Estimated by a model fitted to DFT

Task: estimate the ML-estimated r2SCAN+rVV10 result for AlTi4N3(0001) (P63/mmc) deposited on SrMnO3(111) (Pm-3m) (remark: this method failed a lab check: work of separation).
Answer: ideal work of separation 4.69 J/m2

Q: What does ML-estimated r2SCAN+rVV10 give for ZnCr2O4(100) (Fd-3m) deposited on LaSeF(10-10) (P63/mmc)?
A: The ideal work of separation is 1.51 J/m2.

Q: What does ML-estimated r2SCAN+rVV10 give for Zr(0001) bonded to AlF3(01−12) (rhombohedral trifluoride structure) (remark: this method failed a lab check: a work of adhesion's change between two substrates)?
A: The ideal work of separation is 1.17 J/m2.

Q: What does ML-estimated r2SCAN+rVV10 give for P63/mmc Be(0001) on P63/m Si3N4(10-10) (remark: this method failed a lab check: work of separation)?
A: The ideal work of separation is 2.24 J/m2.

Q: What does ML-estimated r2SCAN+rVV10 give for Co2MnSn(111) (Fm-3m) deposited on Ni3Si(110) (Pm-3m)?
A: The ideal work of separation is 4.82 J/m2.

Task: estimate the ML-estimated r2SCAN+rVV10 result for Rh(111) (Fm-3m) deposited on GeTe(100) (Fm-3m) (remark: this method failed a lab check: work of separation).
Answer: ideal work of separation 2.44 J/m2

Task: estimate the ML-estimated r2SCAN+rVV10 result for I-4 Ni3P(110) on Fd-3m LiGa(111).
Answer: ideal work of separation 1.85 J/m2

Task: estimate the ML-estimated r2SCAN+rVV10 result for Ir2Si(010) (Pnma) deposited on Na2S(110) (Fm-3m) (remark: this method failed a lab check: work of separation).
Answer: ideal work of separation 1.04 J/m2

Task: estimate the ML-estimated r2SCAN+rVV10 result for Ti3InN(111) (Pm-3m) deposited on SnSb2Te4(0001) (R-3m) (remark: this method failed a lab check: work of separation).
Answer: ideal work of separation 1.76 J/m2

Q: What does ML-estimated r2SCAN+rVV10 give for ErMg(110) (Pm-3m) deposited on TiO2(110) (P42/mnm) (remark: this method failed a lab check: work of separation)?
A: The ideal work of separation is 2.88 J/m2.

Q: What does ML-estimated r2SCAN+rVV10 give for SrPd5(11-21) (P6/mmm) deposited on MgTe(10-10) (P63mc) (remark: this method failed a lab check: work of separation)?
A: The ideal work of separation is 1.48 J/m2.

Task: estimate the ML-estimated r2SCAN+rVV10 result for Ti(0001) on BaWO4(101) (scheelite structure) (remark: this method failed a lab check: a work of adhesion's change between two substrates).
Answer: ideal work of separation 1 J/m2

Task: estimate the ML-estimated r2SCAN+rVV10 result for Im-3m Cs(100) on P42/mnm IrO2(110).
Answer: ideal work of separation 1.86 J/m2

Q: What does ML-estimated r2SCAN+rVV10 give for Pt3Sn(111) bonded to CaO(110) (rock salt structure) (remark: this method failed a lab check: a work of adhesion's change between two substrates)?
A: The ideal work of separation is 1.88 J/m2.

Q: What does ML-estimated r2SCAN+rVV10 give for NbIr(101) (P4/mmm) deposited on NaBr(110) (Fm-3m) (remark: this method failed a lab check: work of separation)?
A: The ideal work of separation is 0.68 J/m2.

Q: What does ML-estimated r2SCAN+rVV10 give for ZnF2(101) (P42/mnm) deposited on BaZnO2(10-10) (P3121)?
A: The ideal work of separation is 1.28 J/m2.

Task: estimate the ML-estimated r2SCAN+rVV10 result for Ta2N(0001) (P-31m) deposited on ScB2(0001) (P6/mmm).
Answer: ideal work of separation 9.29 J/m2

Q: What does ML-estimated r2SCAN+rVV10 give for Te4O9(0001) (R-3) deposited on K2Se(111) (Fm-3m)?
A: The ideal work of separation is 0.68 J/m2.

Task: estimate the ML-estimated r2SCAN+rVV10 result for Fe(111) (Im-3m) deposited on Li2S(111) (Fm-3m) (remark: this method failed a lab check: work of separation).
Answer: ideal work of separation 1.57 J/m2

Q: What does ML-estimated r2SCAN+rVV10 give for Ti5Si3(10-10) (P63/mcm) deposited on NbB2(10-11) (P6/mmm)?
A: The ideal work of separation is 4.17 J/m2.

Q: What does ML-estimated r2SCAN+rVV10 give for Fm-3m CeO2(111) on F-43m AlAs(111)A?
A: The ideal work of separation is 2.24 J/m2.

Task: estimate the ML-estimated r2SCAN+rVV10 result for Sr(001) bonded to NbB(010) (CrB structure) (remark: this method has passed no lab check, and failed one on pairs that react).
Answer: ideal work of separation 1.55 J/m2

Task: estimate the ML-estimated r2SCAN+rVV10 result for Mo2N(001) (I41/amd) deposited on Ba3P4(110) (Fdd2) (remark: this method failed a lab check: work of separation).
Answer: ideal work of separation 1.43 J/m2

Q: What does ML-estimated r2SCAN+rVV10 give for NbAs(001) (I41md) deposited on RbDyO2(0001) (R-3m) (remark: this method failed a lab check: work of separation)?
A: The ideal work of separation is 0.32 J/m2.